Calculated results with some random noise added

## diamond (C), nearest-neighbor pair of a C vacancy and Al substituting for C
approximate HSE06 results
neutral-state association energy: 7.08 eV

## monoclinic HfO2, C at an O site next to Y on the Hf site
approximate HSE06 results
remark: C_O–Y_Hf(+5) has rearranged away from the named sites; C_O–Y_Hf(+5) may not be converged
transition level below conduction band (+5/+3): 3.81 eV

## monoclinic ZrO2 (space group P21/c), 1NN complex of F occupying one O site with a single Nb atom replacing Zr
approximate HSE06 results
+1/0 level, VBM-referenced: 4.37 eV

## anatase TiO2, Mg on Ti's site next to interstitial H
approximate HSE06 results
remark: the host may rearrange around Mg_Ti–H_i(+1)
transition level below conduction band (+1/-1): 2.56 eV

## 4H-SiC, O on C's site next to P on C's site
approximate HSE06 results
charge-conserving binding energy for O_C(0) + P_C(+1) → O_C–P_C(+1): 0.8 eV

## α-Al2O3, C_Al-Cl_O pair
approximate HSE06 results
remark: C_Al–Cl_O can rearrange into a lower defect
binding energy (positive if they attract) (Fermi level at mid-gap): 0.73 eV

## wurtzite GaN, vacancy of Ga next to interstitial H
approximate HSE06 results
binding energy of the pair in charge state -1: 4.04 eV

## ZnO (space group P63mc), Ge interstitial [+2], wurtzite
approximate HSE06 results
remark: In r2SCAN a form with the displaced host atom further from the guest, or the host further rearranged, lies up to 0.3 eV below the lowest compact form
migration energy (within the (0 0 1) plane): 0.87 eV